However they are worded, all statements below give machine-learned estimates of the named method's results, not calculations or measurements. Some random noise has been added.

The entry for aluminum at an interstitial site added to a dopant-vacancy complex of composition C2V in Si records the ML-HSE06 trapping energy (energy released when the neutral cluster binds one more neutral interstitial) as 6.00 eV.
Within the ML-HSE06 approximation, the pairing energy (neutral pair from neutral constituents, positive if bound) for O on Si's site next to Zr on Ge's site in zinc-blende SiGe (F-43m, an ordered alloy) takes the value 3.5 eV.
We consider a complex of Mg at a substitutional site and O at a substitutional site in Si, for which the ML-HSE06 binding energy Eb (positive if bound) for neutral pair from neutral constituents is 3.1 eV.
Note that the ML-HSE06 attachment energy (one extra neutral interstitial joining a neutral cluster, positive if bound) for nickel at an interstitial site attached to a vacancy decorated with four S on adjacent substitutional sites in Si is about 0.33 eV.
Note on Ag on Ge's site next to Bi on Ge's site in zinc-blende SiGe (F-43m, an ordered alloy): association energy for neutral pair from neutral constituents (> 0 is attractive) with ML-HSE06 is 1.1 eV.
With exchange and correlation described by ML-HSE06, the interstitial detachment energy (cost of moving the added interstitial far from the cluster, all species neutral) for oxygen at an interstitial site held at the vacancy-centred Bi2V cluster in diamond-cubic germanium (Fd-3m) is 1.9 eV.
For the capture energy (drop in energy on adding one neutral interstitial to the neutral cluster) for diamond cubic silicon (Fd-3m) containing an extra scandium atom between lattice sites attached to a complex of one vacancy and three C on adjoining lattice sites, the ML-HSE06 value is about 6.0 eV.
Modelling a single S2Ge2V defect in Si (remark: all defects neutral) with ML-HSE06, one finds that the total cluster binding energy is 6.53 eV.
The short answer is that the ML-HSE06 interstitial trapping energy (energy before capture minus energy after, neutral charge states throughout) for an extra hydrogen atom between lattice sites held at a cluster of one N substituted next to a vacancy in Si is 2.9 eV.
The ML-HSE06 result for the total association energy (energy released when the vacancy and all dopants come together, all species neutral) of a monovacancy with one S and one P substituted in its first shell in diamond cubic Si (Fd-3m) is 4.5 eV.
For reference, the ML-HSE06 trapping energy (energy released when the neutral cluster binds one more neutral interstitial) for the SeV cluster in diamond-cubic Ge (Fd-3m) with an extra iron atom between lattice sites attached is 2.88 eV.
The E_bind for neutral pair from neutral constituents (positive = bound) that ML-HSE06 assigns to substitutional Zn paired with interstitial Au (Zn_Ge–Auᵢ) in α-Ge is 1.04 eV.
Result for a pair made of an interstitial Zr atom and substitutional Mg on the Si site in zincblende SiGe (an ordered alloy), ML-HSE06 level, binding energy (positive if bound) for neutral defects: 2.0 eV.
